orthorhombic Cd1 O6 P2(310) surface (Pbcn, No. 60), from the bulk band edges
functional: ML-HSE06
ionization energy: 9.8 eV

tetragonal Be2 La1 N2(221) surface (P4/mbm, No. 127)
functional: ML-r2SCAN
surface energy: 1.3 J/m2

tetragonal Lu1 Nb1 O4 (I41/a, No. 88), interstitial H atom (H_i)
functional: ML-DD-RSH-CAM
remark: further charges may be stable
transition level above valence band (0/-1): 5.3 eV

trigonal B2 Bi1 F1 O4 (P32, No. 145), O antisite on the F site (OF)
functional: ML-r2SCAN with HSE06 band edges
remark: further charges may be stable
transition level above valence band (0/-1): 1.7 eV